At the ML-DFT (r2SCAN) level, CuLaSnS3 in Pnma, orthorhombic (T = 300 K) shows a heat capacity weighted anharmonic linewidth percent of frequency of 6.66. At the ML-r2SCAN+rVV10 level, Sr2Zn3Cd2Sb6 in R3 (at 300 K) shows a heat capacity weighted anharmonic linewidth percent of frequency of 3.71. According to ML-r2SCAN+U, CrCsO2F2 in P21/m, monoclinic (T = 300 K) has a heat capacity weighted anharmonic linewidth percent of frequency of 6.66. At the ML-DFT (r2SCAN) level, ScAl(BO3)2 in R-3 (at 300 K) shows a heat capacity weighted anharmonic linewidth percent of frequency of 0.76. According to ML-DFT (r2SCAN), Ca2FeH6 in I222 (at 300 K) has a heat capacity weighted anharmonic linewidth percent of frequency of 1.50. At the ML-r2SCAN+U level, Ca2LaAmO8 in I41/amd (at 300 K) shows a heat capacity weighted anharmonic linewidth percent of frequency of 3.05. At the ML-r2SCAN+rVV10 level, HfBi6S3Cl14 in P21 (at 300 K) shows a heat capacity weighted anharmonic linewidth percent of frequency of 5.77. According to ML-r2SCAN+rVV10, LiZn2PSe in R3m (at 300 K) has a heat capacity weighted anharmonic linewidth percent of frequency of 2.45. At the ML-DFT (r2SCAN) level, Dy2OSe2 in Pnma (at 300 K) shows a heat capacity weighted anharmonic linewidth percent of frequency of 1.40. At the ML-r2SCAN+rVV10 level, SnCa3Te4 in Cmmm, orthorhombic (T = 300 K) shows a heat capacity weighted anharmonic linewidth percent of frequency of 2.31. At the ML-r2SCAN+rVV10 level, MnSbS2Br in Pnma, orthorhombic (T = 300 K) shows a heat capacity weighted anharmonic linewidth percent of frequency of 4.51. According to ML-DFT (r2SCAN), La3O3P in R-3, rhombohedral (T = 300 K) has a heat capacity weighted anharmonic linewidth percent of frequency of 2.42. At the ML-DFT (r2SCAN) level, Ca3As3N7 in P2/c (at 300 K) shows a heat capacity weighted anharmonic linewidth percent of frequency of 5.00. At the ML-DFT (r2SCAN) level, LuSc7O12 in I212121 (at 300 K) shows a heat capacity weighted anharmonic linewidth percent of frequency of 1.38. According to ML-DFT (r2SCAN), magnesium dodecahydro-closo-dodecaborate in R3, rhombohedral (T = 300 K) has a heat capacity weighted anharmonic linewidth percent of frequency of 3.62. According to ML-r2SCAN+rVV10, Sr4Si3Sn3Se16 in P-6m2, hexagonal (T = 300 K) has a heat capacity weighted anharmonic linewidth percent of frequency of 5.19. At the ML-DFT (r2SCAN) level, Ga2LiRbCs4F12 in R-3m, rhombohedral (T = 300 K) shows a heat capacity weighted anharmonic linewidth percent of frequency of 7.23. According to ML-r2SCAN+rVV10, AlCs3Sb2 in Ibam, orthorhombic (T = 300 K) has a heat capacity weighted anharmonic linewidth percent of frequency of 3.10. According to ML-r2SCAN+U, La4MgIr3O12 in P-3 (at 300 K) has a heat capacity weighted anharmonic linewidth percent of frequency of 2.28. According to ML-DFT (r2SCAN), Al2CaSe3S in P1, triclinic (T = 300 K) has a heat capacity weighted anharmonic linewidth percent of frequency of 3.20. According to ML-r2SCAN+U, NiCuKF6 in Pnma, orthorhombic (T = 300 K) has a heat capacity weighted anharmonic linewidth percent of frequency of 4.61. At the ML-r2SCAN+U level, SrWO4B in Pnma, orthorhombic (T = 300 K) shows a heat capacity weighted anharmonic linewidth percent of frequency of 2.38. At the ML-r2SCAN+rVV10 level, AlGaCa2Se5 in Cmc21, orthorhombic (T = 300 K) shows a heat capacity weighted anharmonic linewidth percent of frequency of 3.53. According to ML-r2SCAN+U, BaPdO3 in R-3 (at 300 K) has a heat capacity weighted anharmonic linewidth percent of frequency of 1.65.